Q: What does ML-r²SCAN with HSE06's shift give for amorphous Al2O3–Ga2O3–Nb2O5 (59 mol% Al2O3, 30 mol% Ga2O3, 11 mol% Nb2O5) (remark: a learned potential made the glass; this method failed a lab check)?
A: The estimated band gap energy by the Tauc method is 4.5 eV.

Q: What does ML-DFT (r2SCAN) give for LiGdC2O6 (No. 15)?
A: The Tr(κL)/3 of the isotopically pure material at room temperature (BTE, r2SCAN functional) is 2.6 W/m·K.